Within ML-r2SCAN+rVV10, Al$_2$OTeF$_2$ [P4$_3$2$_1$2] is found to have a bandgap pressure coefficient α$_P$ of 12 meV/GPa.
Sc$_5$Pt$_4$Ga [P4/mmm] was studied in ML-r2SCAN meta-GGA, where its real dielectric function ε$_1$(633 nm) equals -6.0.
GaZrF$_7$ [P2$_1$/c] was studied in ML-r2SCAN meta-GGA, where its predicted band gap volume deformation potential equals -3.55 eV.
Mg$_3$Rh$_3$Zn$_2$B [P$\bar{6}$2m] was studied in ML-r2SCAN meta-GGA, where its product of electrical resistivity ρ and carrier mean free path λ equals 20.0 ×10⁻¹⁶ Ω m².
MnTiTeO6 [C2/c] (at 300 K) was studied in ML-r2SCAN+U, where its phonon thermal conductivity κ$_{ph}$ in grains of size 100 nm equals 3.63 W/mK.
orthorhombic Rb$_2$S$_3$(110) grown on α-AlH$_3$(01$\bar{1}$2) was studied in ML-r2SCAN+rVV10, where its interfacial dipole shift equals -1.45 eV.
ordered InTe$_{0.5}$S$_{2.5}$ [P2$_1$/c] was studied in ML-r2SCAN+rVV10, where its predicted smallest direct band-gap energy E$_g$,dir equals 1.80 eV.
Within ML-r2SCAN meta-GGA, V$_{\mathrm{Au}}^{×}$ in Ca$_2$MgAu$_2$ [C2/m] is found to have a total magnetic moment change ΔM upon vacancy formation of 0.001 μB.